ML estimates (not calculations).

ML-DFT (r2SCAN) run on V2Sb in Pnma finished: formation energy = -0.16 eV per atom
ML-DFT (r2SCAN) run on AuGa2 on 6H-SiC(0001) finished: specific interfacial energy = 1.60 J/m2
ML-r2SCAN+rVV10 run on orthorhombic Po2I2 in Aea2, No. 41, (010) surface plane finished: ionization potential (IP) = 5.66 eV
ML-DFT (r2SCAN) run on Ti5Fe6Pt in Immm finished: B_0 = 143 GPa
ML-r2SCAN+U run on triclinic Rb3LiMn2O4 (rubidium lithium manganese oxide) in P-1, No. 2 finished: formation energy = -1.73 eV per atom
ML-DFT (r2SCAN) run on monoclinic ordered Cd0.5Zn0.5O in P2_1, No. 4 finished: hole eff. mass = 1.79 m_e
ML-r2SCAN+rVV10 run on HfSiO4 (100) (zircon structure)/Cu (111) interface (remark: this method failed a lab check) finished: interfacial work of separation = 0.83 J/m2
ML-r2SCAN+rVV10 run on rhombohedral AgCrS2 (silver chromium sulfide) in R3m, No. 160, (01-12) surface plane, from the bulk band edges finished: ionization potential (IP) = 5.87 eV
ML-DFT (r2SCAN) run on a-ZrO2 with an AlTl overlayer (remark: a learned potential made the glass) finished: unrelaxed W_ad = 1.26 J/m2
ML-DFT (r2SCAN) run on rhombohedral BaAg4Sb2 (barium silver antimonide) in R-3m, No. 166 finished: G = 14.4 GPa
ML-r2SCAN+U run on monoclinic CaHf2Zn3O8 (calcium hafnium zinc oxide) in P2_1/c, No. 14 finished: estimated band gap E_g = 3.40 eV
ML-DFT (r2SCAN) run on orthorhombic Sr2CdSbP in Cmc2_1, No. 36, cadmium–antimony anti-site defect pair, charge: 0 finished: energy required to interchange two atoms on nearby lattice sites = 2.46 eV
ML-r2SCAN+rVV10 with HSE06 band edges run on orthorhombic Rb2PtS2 (011)/trigonal La2O3 (0001) interface, coincidence cell 2 finished: E_v(Rb2PtS2) - E_v(La2O3) = 2.03 eV
ML-DD-RSH-CAM run on NaHgCdInTe4 in I-4, In vacancy (remark: further charges may be stable) finished: transition level ε(−1/0) measured from the VBM = 0.85 eV
ML-DFT (r2SCAN) run on tetragonal intermetallic Ca5AgSn4 in P4/mmm, No. 123 finished: resistivity ρ at 300 K = 26.4 uOhm cm
ML-r2SCAN+rVV10 run on hexagonal Cu2Ge3Bi3Se15 in P6_3/mcm, No. 193 finished: G = 13.9 GPa
ML-hybrid DFT (HSE06) run on monoclinic CuCrTiO4 (copper chromium titanium oxide) in P2_1, No. 4 finished: ε_∞ = 5.83
ML-r2SCAN+rVV10 run on bilayer SrCl2O4 (remark: this method failed a lab check) finished: work of adhesion = 0.317 J/m2
ML-DFT (r2SCAN) run on amorphous In51Si27Zn22 oxide (remark: a learned potential made the glass) finished: ε_s = 11.9
ML-hybrid DFT (HSE06) run on orthorhombic Ga2HfTaN5 (gallium hafnium tantalum nitride) in Pna2_1, No. 33 finished: estimated band gap E_g = 2.67 eV
ML-DFT (r2SCAN) run on Pb on an AlAs (110) substrate finished: specific interfacial energy = 0.76 J/m2
ML-hybrid DFT (HSE06) run on AsSbSeS glass (atomic ratio As:Sb:Se:S = 28:19:30:23) (remark: a learned potential made the glass) finished: estimated electronic band gap ignoring tail states = 2.11 eV
ML-DFT (r2SCAN) run on PdAgAuBi in F-43m finished: G = 14.0 GPa
ML-r2SCAN+rVV10 run on cubic Fe3O4 (111)/orthorhombic ScAlN2 (100) [wurtzite (11-20)] (remark: this method failed a lab check) finished: interfacial work of separation = 2.37 J/m2